crystal & functional & remark & result \\
\hline
Pnma LaInO3 (110)/Pnma GeSe (001) junction, coincidence cell 2 & ML-r2SCAN+rVV10 with HSE06 band edges & - & valence band offset E_v(LaInO3) − E_v(GeSe) -2.57 eV \\
R-3m GeSb2Te4 (0001)/P2_1/c Bi2O3 (10-1) junction & ML-r2SCAN+rVV10 with HSE06 band edges & - & valence band offset E_v(GeSb2Te4) − E_v(Bi2O3) 1.09 eV \\
I-42m Cu2HgGeS4(001) on F-43m SiGe(110) & ML-r2SCAN+rVV10 with HSE06 band edges & - & valence band offset E_v(Cu2HgGeS4) − E_v(SiGe) -0.35 eV \\
Fm-3m PbF2(110) on I-42d CaGeN2(001) & ML-r2SCAN+rVV10 with HSE06 band edges & - & valence band offset E_v(PbF2) − E_v(CaGeN2) -2.05 eV \\
R-3 ZnPtF6 (01-12)/Fm-3m PbSe (110) junction & ML-r2SCAN+rVV10 with HSE06 band edges & - & valence band offset E_v(ZnPtF6) − E_v(PbSe) -3.66 eV \\
I-42d CuGaSe2 (110)/P31c Si3N4 (10-10) junction & ML-r2SCAN+rVV10 with HSE06 band edges & - & valence band offset E_v(CuGaSe2) − E_v(Si3N4) 1.34 eV \\
I4_1/amd TiO2 (101)/I4/mmm Ba2ZnN2 (001) junction & ML-r2SCAN+rVV10 with HSE06 band edges & - & valence band offset E_v(TiO2) − E_v(Ba2ZnN2) -3.09 eV \\
I-43d Th3P4 (100)/Fm-3m MnSe (100) junction & ML-r2SCAN+rVV10 with HSE06 band edges & - & valence band offset E_v(Th3P4) − E_v(MnSe) 0.13 eV \\
Pn-3m SiC2N4(110) on P21/c TaON(100) & ML-r2SCAN+rVV10 with HSE06 band edges & - & valence band offset E_v(SiC2N4) − E_v(TaON) 0.08 eV \\
P-3m1 CaCd2Sb2 (0001)/Ia-3 Sc2O3 (110) junction & ML-r2SCAN+rVV10 with HSE06 band edges & - & valence band offset E_v(CaCd2Sb2) − E_v(Sc2O3) 3.53 eV \\
P-3m1 BaMg2Bi2(10-11) on F-43m InP(100), fit 2 & ML-r2SCAN+rVV10 with HSE06 band edges & - & valence band offset E_v(BaMg2Bi2) − E_v(InP) 0.89 eV \\
Fm-3m HfO2(111) on Fd-3m Ge(100) & ML-r2SCAN+rVV10 with HSE06 band edges & - & valence band offset E_v(HfO2) − E_v(Ge) -3.74 eV \\
I-4 Cu2ZnSnS4 (100)/Pm-3m RbPbI3 (100) junction & ML-r2SCAN+rVV10 with HSE06 band edges & - & valence band offset E_v(Cu2ZnSnS4) − E_v(RbPbI3) -0.59 eV \\
P-3m1 SrMg2N2 (0001)/Fd-3m Si (111) junction & ML-r2SCAN+rVV10 with HSE06 band edges & - & valence band offset E_v(SrMg2N2) − E_v(Si) -0.61 eV \\
Cmce BaSiN2 (010)/R-3m GaGeTe (0001) junction, coincidence cell 2 & ML-r2SCAN+rVV10 with HSE06 band edges & - & valence band offset E_v(BaSiN2) − E_v(GaGeTe) 0.21 eV \\
Im-3 IrP3 (100)/R-3m GeSb2Te4 (0001) junction & ML-r2SCAN+rVV10 with HSE06 band edges & - & valence band offset E_v(IrP3) − E_v(GeSb2Te4) 0.42 eV \\
Fd-3m Mg2GeO4 (110)/F-43m CuI (110) junction & ML-r2SCAN+rVV10 with HSE06 band edges & - & valence band offset E_v(Mg2GeO4) − E_v(CuI) -3.05 eV \\
Ia-3 Dy2O3 (110)/F-43m InP (100) junction, coincidence cell 2 & ML-r2SCAN+rVV10 with HSE06 band edges & 4f levels left out & valence band offset E_v(Dy2O3) − E_v(InP) -2.46 eV \\
Pnma BaCu2S2(001) on P41212 SiO2(100) & ML-r2SCAN+rVV10 with HSE06 band edges & - & valence band offset E_v(BaCu2S2) − E_v(SiO2) 4.06 eV \\
Pnnm RuAs2 (001)/Fm-3m ZrO2 (110) junction & ML-r2SCAN+rVV10 with HSE06 band edges & - & valence band offset E_v(RuAs2) − E_v(ZrO2) 3.03 eV \\
Fm-3m PbS (100)/Pnma CaSnO3 (010) junction & ML-r2SCAN+rVV10 with HSE06 band edges & - & valence band offset E_v(PbS) − E_v(CaSnO3) 2.77 eV \\
Pnma Ca2Ge(100) on P-4m2 InGaSb2(100) [zincblende (110)] & ML-r2SCAN+rVV10 with HSE06 band edges & - & valence band offset E_v(Ca2Ge) − E_v(InGaSb2) 0.00 eV \\
I4/mmm CaO2(001) on I4/mcm KN3(112) & ML-r2SCAN+rVV10 with HSE06 band edges & - & valence band offset E_v(CaO2) − E_v(KN3) -0.28 eV \\
I-4 Cu2ZnSnS4 (100)/F-43m InP (100) junction & ML-r2SCAN+rVV10 with HSE06 band edges & - & valence band offset E_v(Cu2ZnSnS4) − E_v(InP) 0.25 eV \\
I-42d CuAlS2(110) on Pnnm FeP2(101) & ML-r2SCAN+rVV10 with HSE06 band edges & - & valence band offset E_v(CuAlS2) − E_v(FeP2) -0.50 eV \\
Cmc2_1 Rb2S3 (100)/Fd-3m Si (111) junction & ML-r2SCAN+rVV10 with HSE06 band edges & - & valence band offset E_v(Rb2S3) − E_v(Si) -0.75 eV \\
Pnma YCuS2(001) on P21/c La2SiO5(100) & ML-r2SCAN+rVV10 with HSE06 band edges & - & valence band offset E_v(YCuS2) − E_v(La2SiO5) 1.60 eV \\
I4/mmm BaO2(001) on P3121 AlAsO4(0001) & ML-r2SCAN+rVV10 with HSE06 band edges & - & valence band offset E_v(BaO2) − E_v(AlAsO4) 2.35 eV \\
Fm-3m CeO2 (111)/Fm-3m K2Se (110) junction, coincidence cell 2 & ML-r2SCAN+rVV10 with HSE06 band edges & - & valence band offset E_v(CeO2) − E_v(K2Se) -1.70 eV \\
I4/mmm Sr4P2O (001)/P2_12_12_1 Ag2SiO3 (001) junction & ML-r2SCAN+rVV10 with HSE06 band edges & - & valence band offset E_v(Sr4P2O) − E_v(Ag2SiO3) 1.38 eV \\
I-42d AgGaSe2 (110)/Pc Ag2ZnSiO4 (010) junction & ML-r2SCAN+rVV10 with HSE06 band edges & - & valence band offset E_v(AgGaSe2) − E_v(Ag2ZnSiO4) 1.21 eV \\
Pa-3 SrN2O6(100) on P42/mnm TiO2(100), fit 2 & ML-r2SCAN+rVV10 with HSE06 band edges & - & valence band offset E_v(SrN2O6) − E_v(TiO2) -1.22 eV \\